Fddd TiSi2(001) on Fm-3m SrS(100) | ML-r²SCAN+rVV10 (remark: this method failed a lab check) | work of separation: 0.78 J/m²
rhombohedral KNdS2 (0001) covered by hexagonal Mg (0001), coincidence cell 4 | ML-r²SCAN+rVV10 (remark: this method failed a lab check) | work of separation: 0.15 J/m²
Pnnm NiSb2(010) on Cm B4C(010) | ML-r²SCAN+rVV10 (remark: this method failed a lab check) | work of separation: 2.43 J/m²
orthorhombic Mo2C (111) covered by fcc Ni (110) | ML-r²SCAN+rVV10 (remark: this method failed a lab check) | work of separation: 4.90 J/m²
cubic GaSb (110) covered by orthorhombic LaInO3 (100) | ML-r²SCAN+rVV10 (remark: this method failed a lab check) | work of separation: 1.01 J/m²
stannite Cu2CdGeTe4 (110) covered by orthorhombic RuSb2 (010), coincidence cell 2 | ML-r²SCAN+rVV10 (remark: this method failed a lab check) | work of separation: 0.90 J/m²
Fm-3m Co(100) on P3121 Te(10-10) | ML-r²SCAN+rVV10 (remark: this method failed a lab check) | work of separation: 2.16 J/m²
β-Ba2TiO4 (001) covered by tetragonal MgH2 (110) | ML-r²SCAN+rVV10 (remark: this method failed a lab check) | work of separation: 0.72 J/m²
orthorhombic BaTiO3 (100) covered by trigonal CaMg2N2 (0001) | ML-r²SCAN+rVV10 (remark: this method failed a lab check) | work of separation: 2.05 J/m²
Pm-3m LaB6(111) on P6/mmm TaB2(0001) | ML-r²SCAN+rVV10 (remark: this method failed a lab check) | work of separation: 3.54 J/m²
Cmc21 BaZnF4(110) on Pna21 ZnGeN2(010) | ML-r²SCAN+rVV10 (remark: this method failed a lab check) | work of separation: 1.32 J/m²
trigonal MgAl2C2 (10-11) covered by oP10-CrB4 (001), coincidence cell 2 | ML-r²SCAN+rVV10 (remark: this method failed a lab check) | work of separation: 2.16 J/m²
tetragonal ZnSnAs2 (110) covered by tetragonal PbTiO3 (100) | ML-r²SCAN+rVV10 (remark: this method failed a lab check) | work of separation: 0.66 J/m²
AlB2-type YbSi2 (11-20) covered by bcc W (110) | ML-r²SCAN+rVV10 (remark: this method failed a lab check) | work of separation: 3.58 J/m²
cubic GaAs (100) covered by bcc Ta (100), coincidence cell 2 | ML-r²SCAN+rVV10 (remark: this method failed a lab check) | work of separation: 3.55 J/m²
Cmcm CrB(111) on P-43m Cu3TaS4(100) | ML-r²SCAN+rVV10 (remark: this method failed a lab check) | work of separation: 1.08 J/m²
tetragonal SrHBr (001) covered by cubic VN (100) | ML-r²SCAN+rVV10 (remark: this method failed a lab check) | work of separation: 0.37 J/m²
trigonal AgScSe2 (10-10) covered by trigonal Co2AlSi2 (0001) | ML-r²SCAN+rVV10 (remark: this method failed a lab check) | work of separation: 1.24 J/m²
rhombohedral Ba3Nb2O8 (0001) covered by orthorhombic Sb2Se3 (100) | ML-r²SCAN+rVV10 (remark: this method failed a lab check) | work of separation: 0.25 J/m²
hexagonal Zr (10-11) covered by AuCu3-type TmIn3 (100) | ML-r²SCAN+rVV10 (remark: this method failed a lab check) | work of separation: 2.92 J/m²
tetragonal Cu2WS4 (001) covered by tetragonal ZnGeAs2 (100) | ML-r²SCAN+rVV10 (remark: this method failed a lab check) | work of separation: 0.30 J/m²
P63mc MoN(11-20) on Pm-3m VRh3(111) | ML-r²SCAN+rVV10 (remark: this method failed a lab check) | work of separation: 4.39 J/m²
hexagonal Ru (0001) covered by hexagonal AlB2 (10-11) | ML-r²SCAN+rVV10 (remark: this method failed a lab check) | work of separation: 4.31 J/m²
γ′-Cu3Al (100) covered by TiSi2 (111) [Fddd] | ML-r²SCAN+rVV10 (remark: this method failed a lab check) | work of separation: 2.48 J/m²
c-BN (110) covered by trigonal Sb2Te (0001) | ML-r²SCAN+rVV10 (remark: this method failed a lab check) | work of separation: 0.29 J/m²
cubic BaZrO3 (100) covered by tetragonal CuAl2 (211) | ML-r²SCAN+rVV10 (remark: this method failed a lab check) | work of separation: 1.42 J/m²
trigonal Nd2O2Se (0001) covered by hexagonal Zr5Al3C (10-10) | ML-r²SCAN+rVV10 (remark: this method failed a lab check) | work of separation: 1.49 J/m²
tetragonal MoO2 (100) covered by rock-salt NdS (100) | ML-r²SCAN+rVV10 (remark: this method failed a lab check) | work of separation: 1.90 J/m²
orthorhombic InVO4 (010) covered by tetragonal Ba2TiSi2O8 (100) | ML-r²SCAN+rVV10 (remark: this method failed a lab check) | work of separation: 1.32 J/m²
cubic PbSe (100) covered by β-KBiS2 (11-20) | ML-r²SCAN+rVV10 (remark: this method failed a lab check) | work of separation: 0.55 J/m²
cubic CsPbBr3 (100) covered by cubic GaAs (100) | ML-r²SCAN+rVV10 (remark: this method failed a lab check) | work of separation: 0.62 J/m²
rhombohedral NiBr2 (0001) covered by monoclinic HfO2 (111) | ML-r²SCAN+rVV10 (remark: this method failed a lab check) | work of separation: 0.33 J/m²